# Properties predicted by machine learning for known or invented materials (not first-principles results)

When ZrAs₈O₁₈ [#31] is calculated with ML-r²SCAN, the modulus of elasticity in shear is 32.8 GPa.
When Sr₂YCu₃S₆ [#60] is calculated with ML-r²SCAN, the modulus of elasticity in shear is 29.8 GPa.
When Mn₃Ni₂RhAs₃ [#38] is calculated with ML-r²SCAN, the modulus of elasticity in shear is 50 GPa.
When NaSn2Br5 [Pna21] is calculated with ML-r2SCAN+rVV10, the modulus of elasticity in shear is 7.4 GPa.
When PtRhS₃ [#166] is calculated with ML-r2SCAN+rVV10, the modulus of elasticity in shear is 32.6 GPa.
When GeSbPSe [#160] is calculated with ML-r2SCAN+rVV10, the modulus of elasticity in shear is 20.0 GPa.
We ran ML-r2SCAN+rVV10 on La2Si3Te8Pd5 [I4/mmm] and found that its modulus of elasticity in shear is 23.6 GPa.
When Hf₂Nb₂In₂SnPt₇ [#6] is calculated with ML-r²SCAN, the modulus of elasticity in shear is 61 GPa.
We ran ML-PBEsol on Nb₂Si₃W [#99] and found that its modulus of elasticity in shear is 141 GPa.
When Ca₂ThSe₄ [#65] is calculated with ML-r²SCAN, the modulus of elasticity in shear is 22.6 GPa.
We ran ML-r²SCAN on NiRhCuSi [F-43m] and found that its modulus of elasticity in shear is 45.2 GPa.
When La₄Ga₃ [#148] is calculated with ML-r²SCAN, the modulus of elasticity in shear is 16.0 GPa.
When Cs₂Al₇In₇P₁₇ [#26] is calculated with ML-r2SCAN+rVV10, the modulus of elasticity in shear is 30.2 GPa.
We ran ML-r²SCAN on Ir₅Zn₂GeB₂ [#127] and found that its modulus of elasticity in shear is 94 GPa.
We ran ML-r²SCAN on BaSr₂Ca₂F₁₀ [#166] and found that its modulus of elasticity in shear is 34.4 GPa.
When SrSb₂S₄ [#62] is calculated with ML-r2SCAN+rVV10, the modulus of elasticity in shear is 19.0 GPa.
We ran ML-r2SCAN+U on CoYO₄ [#65] and found that its modulus of elasticity in shear is 73 GPa.
We ran ML-r²SCAN on Sc₆Ta₆Si₉Ir₁₆ [#5] and found that its modulus of elasticity in shear is 105 GPa.
We ran ML-r²SCAN on Pd₃Pt₃Se₂S₄ [#8] and found that its modulus of elasticity in shear is 32.4 GPa.
When LaTe₄Sb₁₂ [#204] is calculated with ML-r²SCAN, the modulus of elasticity in shear is 15.6 GPa.
We ran ML-r²SCAN on Hf₂InMo₃ [#166] and found that its modulus of elasticity in shear is 63 GPa.
We ran ML-r2SCAN+rVV10 on SrAu2GeSb [Cm] and found that its modulus of elasticity in shear is 20.8 GPa.
When Ge₂P₂S₆ [#14] is calculated with ML-r²SCAN, the modulus of elasticity in shear is 10.6 GPa.
When Y₂MgZn₂ [#127] is calculated with ML-r²SCAN, the modulus of elasticity in shear is 30.2 GPa.
When Cs₄Cd₂Te₇ [#15] is calculated with ML-r2SCAN+rVV10, the modulus of elasticity in shear is 7.8 GPa.
We ran ML-r²SCAN on K₂LaAtO₆ [#225] and found that its modulus of elasticity in shear is 54 GPa.
We ran ML-r2SCAN+rVV10 on ScV2Ge3CuTe2 [Amm2] and found that its modulus of elasticity in shear is 53 GPa.
When MgV₂O₆ [#60] is calculated with ML-HSE06, the modulus of elasticity in shear is 71 GPa.
We ran ML-r²SCAN on La₅Th₃Ge₆ [#1] and found that its modulus of elasticity in shear is 33.9 GPa.
We ran ML-r²SCAN on Nb₄Rh₅Sb₅ [#82] and found that its modulus of elasticity in shear is 60 GPa.
We ran ML-r²SCAN on Co₂RhBi₃ [#193] and found that its modulus of elasticity in shear is 38.1 GPa.
When BaLaMg₂Rh [#123] is calculated with ML-r²SCAN, the modulus of elasticity in shear is 20.8 GPa.